Values estimated by a neural network:

When amorphous Si63La22Al15 oxide is calculated with ML-r2SCAN+rVV10 (remark: a learned potential made the glass), the energy of formation from the elements is -3.20 eV atom⁻¹.

We ran ML-r²SCAN on Sc2NiAg (P4/mmm) and found that its formation energy from the elements is -0.35 eV atom⁻¹.

When the MgF$_{2}$ (110)–Tl (0001) interface is calculated with ML-r2SCAN+rVV10 with HSE06 band edges, the Schottky barrier Φ$_{n}$ is 2.09 eV.

We ran ML-r2SCAN+rVV10 on Cd$_{2}$SnGeAs$_{4}$ (No. 121) and found that its shear modulus is 25.9 GPa.

We ran ML-r²SCAN on CaCuAsF (No. 129) and found that its bulk modulus B$_{0}$ is 72 GPa.

When ZrCeSe$_{4}$ (No. 12) is calculated with ML-r2SCAN+rVV10 (remark: without LO-TO splitting), the highest phonon wavenumber at q = 0 (without LO–TO splitting) is 228 cm-1.

When CoNiAs$_{2}$ (0001) (No. 164) is calculated with ML-RPBE, the DFT (RPBE) adsorption energy for H* is 0.06 eV.

When CsHo$_{3}$Te$_{5}$ (010) (No. 62) (from the bulk band edges) is calculated with ML-HSE (remark: 4f levels left out), the ionization energy is 4.28 eV.